Learned estimates of DFT results for real and hypothetical materials

amorphous La52Al48 oxynitride with 42% N by ML-r²SCAN+rVV10 (remark: a learned potential made the glass) => energy of formation from the elements -2.58 eV/atom